# ML estimates for real and hypothetical materials

compound & space group & method & workfunction [eV] \\
\hline
VSnCuS$_{4}$(130) slab & Imma & ML-r²SCAN+rVV10 & 5.4 \\